Predictions of a model fitted to DFT for materials that may not exist (not simulated directly).

glassy AlSiCaOxNy (Al:Si:Ca = 63:31:6, O:N = 52:48) was studied in ML-r²SCAN with HSE06's shift (remark: a learned potential made the glass; this method failed a lab check), where its estimated band gap energy by the Tauc method equals 4.76 eV.